Crystal  Symmetry  Functional  Remark  Result
Li3Mg3Ag3Au4  No. 46  ML-r2SCAN meta-GGA  -  K_0 74 GPa
CaCoW2Se3O2  No. 5  ML-GGA-PBEsol  -  ρ(300 K) 130 μΩ cm
TeNiAl4Si2  No. 123  ML-r2SCAN meta-GGA  -  Drude plasma energy ħΩ_p 3.93 eV
K3CaFe2(PO4)3  No. 2  ML-HSE06, on the structure from r2SCAN+U  -  high-frequency relative permittivity 2.66
Ca2ZrGa4C2  No. 55  ML-r2SCAN meta-GGA  -  K_0 83 GPa
amorphous gallium-arsenic-antimony-selenium (16 at.% Ga, 45 at.% As, 24 at.% Sb and 15 at.% Se)  -  an ML model of a learned potential  -  density 5.23 g cm⁻³
a-HfO2–Fe3Cd interface  -  ML-r2SCAN meta-GGA  a learned potential made the glass; this method failed a lab check  effective gate work function φ_m,eff 3.87 eV
KRb2Ca3In4Br13  No. 15  ML-r2SCAN+rVV10  -  average electron effective mass 1.01 m_0